Values estimated by a neural network (not simulated directly).

tetragonal ZrAlSn2 in P4/mmm; ML-DFT-r2SCAN; permittivity at 633 nm (ε2): 21.6
AgZn2TlSe4 in I-42m; ML-r²SCAN+rVV10 and r²SCAN; largest longitudinal e: 0.18 C/m²
tetragonal Y2As in I4/mmm; ML-r²SCAN+rVV10; reflectance (550 nm): 33.3 %
tetragonal Ca2PtMg in P4/mmm; ML-DFT-r2SCAN; resistivity times mean free path along worst axis: 15.5 ×10⁻¹⁶ Ω m²
monoclinic ZnV3O8 in P2/c; ML-r²SCAN+U; estimated gap slope with log volume: 2.60 eV
CsAlW2O8 in C2/c; ML-DFT-r2SCAN; bulk over shear modulus: 1.63
cubic ScNiSb (100)/cubic Ge (100) heterointerface, lattice match 2; ML-r²SCAN+rVV10 with HSE06 band edges; conduction offset (film less substrate): -0.37 eV
triclinic BaTlTe3 in P1; ML-r²SCAN+U; vibrational free energy (298 K): -92 meV/atom
Hf3Sc3CuIr2Ru3 in P3m1; ML-DFT-r2SCAN; reflectance (550 nm): 46.1 %
tetragonal Sr3MgON2 in P4/mmm; ML-DFT-r2SCAN; electron mass (in the ab plane): 0.41 m_e
Mg3Co2Te7 in I4/mmm; ML-DFT-r2SCAN; interband ε2 (1 eV): 18.0
monoclinic tantalum ditelluride (TaTe2) in P2_1/m; ML-r²SCAN+rVV10; vibrational free energy (298 K): -44 meV/atom